Estimates for ideal, clean interfaces

We ran ML-predicted r2SCAN+rVV10 on I41/amd Sn(110) on P4/mmm FePt(001) and found that its work of separation is 3.03 J/m². We ran ML-predicted r2SCAN+rVV10 on the hexagonal ZrNi₃(0001)/monoclinic La₂Si₂O₇(001) interface (remark: this method failed a lab check: work of separation) and found that its work of separation is 1.64 J/m². When the tetragonal Zr₂Si(101)/orthorhombic BaAg₂(112) interface is calculated with ML-predicted r2SCAN+rVV10, the work of separation is 1.82 J/m². When the tetragonal FeNi(101)/cubic Si(111) interface is calculated with ML-predicted r2SCAN+rVV10 (remark: this method failed a lab check: work of separation), the work of separation is 3.26 J/m². When Pnma YCuS2(100) on F-43m CdSe(100) is calculated with ML-predicted r2SCAN+rVV10, the work of separation is 0.97 J/m². We ran ML-predicted r2SCAN+rVV10 on the orthorhombic Gd₃NbO₇(010)/cubic Cu₃VS₄(100) interface and found that its work of separation is 0.86 J/m². When the interface between Al(001) and C-ended ζ-Fe2N-type W₂C(110) is calculated with ML-predicted r2SCAN+rVV10 (remark: this method has passed no lab check, and failed one on pairs that react), the work of separation is 2.68 J/m². We ran ML-predicted r2SCAN+rVV10 on the cubic HfW₂(111)/cubic HoTl(111) interface and found that its work of separation is 3.98 J/m². When the hexagonal Pm(0001)/cubic Nb₃Sn(111) interface is calculated with ML-predicted r2SCAN+rVV10, the work of separation is 2.85 J/m². When the monoclinic Ba₃As₁₄(010)/cubic KI(110) interface is calculated with ML-predicted r2SCAN+rVV10, the work of separation is 0.32 J/m². When the cubic La(111)/monoclinic Cu₆Sn₅(100) interface is calculated with ML-predicted r2SCAN+rVV10, the work of separation is 2.3 J/m². When Fm-3m ThGe(100) on Fm-3m KBr(100) is calculated with ML-predicted r2SCAN+rVV10 (remark: this method failed a lab check: work of separation), the work of separation is 0.34 J/m². We ran ML-predicted r2SCAN+rVV10 on the cubic Rb₂Se(111)/cubic Mg₂GeO₄(111) interface and found that its work of separation is 1.44 J/m². When the hexagonal AuSn(10-10)/cubic YMg(100) interface is calculated with ML-predicted r2SCAN+rVV10, the work of separation is 2.79 J/m². When the interface between Be(0001) and wurtzite-type GaN(11−20) is calculated with ML-predicted r2SCAN+rVV10 (remark: this method failed its lab check), the work of separation is 1.9 J/m². When the tetragonal MnIr(112)/cubic VRh₃(110) interface is calculated with ML-predicted r2SCAN+rVV10, the work of separation is 5.74 J/m². We ran ML-predicted r2SCAN+rVV10 on the trigonal NiTe₂(0001)/cubic LaPb₃(111) interface and found that its work of separation is 1.01 J/m². We ran ML-predicted r2SCAN+rVV10 on the interface between Zr(0001) and monazite-type LaPO₄(001) (remark: this method failed a lab check: a work of adhesion's change between two substrates) and found that its work of separation is 1.5 J/m². We ran ML-predicted r2SCAN+rVV10 on the cubic Ir(100)/hexagonal Hf(10-10) interface and found that its work of separation is 6.66 J/m². When the cubic LaPt₂(100)/hexagonal Nb₃Te₄(10-10) interface is calculated with ML-predicted r2SCAN+rVV10, the work of separation is 1.79 J/m². When R-3m As(0001) on P212121 KAs(010) is calculated with ML-predicted r2SCAN+rVV10 (remark: this method failed a lab check: work of separation), the work of separation is 0.32 J/m². When the orthorhombic PtGe₂(101)/cubic LiGa(110) interface is calculated with ML-predicted r2SCAN+rVV10, the work of separation is 1.79 J/m². We ran ML-predicted r2SCAN+rVV10 on R-3m PtCoO2(01-12) on Fm-3m Au(100) and found that its work of separation is 1.74 J/m². When the cubic Nb₃Ge(111)/cubic Nb(111) interface is calculated with ML-predicted r2SCAN+rVV10, the work of separation is 4.09 J/m². When P42/mnm TiO2(100) on Pbcm TlF(001) is calculated with ML-predicted r2SCAN+rVV10, the work of separation is 0.3 J/m². We ran ML-predicted r2SCAN+rVV10 on the cubic SnTe(110)/hexagonal Na₃As(0001) interface and found that its work of separation is 0.68 J/m². We ran ML-predicted r2SCAN+rVV10 on the cubic Cr₃Si(100)/cubic Xe(110) interface (remark: this method failed a lab check: work of separation) and found that its work of separation is 0.31 J/m². We ran ML-predicted r2SCAN+rVV10 on TiAl(101) on Ga2O3(0001) (corundum structure) (remark: this method failed a lab check: a work of adhesion's change between two substrates) and found that its work of separation is 2.04 J/m². We ran ML-predicted r2SCAN+rVV10 on the cubic Ir(110)/tetragonal W₂B(211) interface and found that its work of separation is 6.09 J/m². We ran ML-predicted r2SCAN+rVV10 on the orthorhombic ScAlO₃(110)/SiO₂(101) [P4₁2₁2] interface and found that its work of separation is 3.34 J/m². We ran ML-predicted r2SCAN+rVV10 on the monoclinic MoO₂(10-1)/cubic ErMg(110) interface and found that its work of separation is 3.63 J/m². We ran ML-predicted r2SCAN+rVV10 on the tetragonal SnF₄(001)/tetragonal ThOTe(001) interface and found that its work of separation is 0.6 J/m².